# Neural-network predictions for known or invented materials (not simulated directly)

crystal  space group  method  coefficient of direct absorption for 589 nm light [per μm]
Cs2RaNb2O7  Pnma  ML-r2SCAN shifted to the HSE06 gap  0
Mo2Co2Cr7Sc2O24  Cc, no. 9  ML-r2SCAN+U shifted to the HSE06 gap  7
MgCs2Ge4  Imm2, no. 44  ML-r2SCAN shifted to the HSE06 gap  10
Ti3MnZn3Fe4CuO16  P-1  ML-r2SCAN+U shifted to the HSE06 gap  1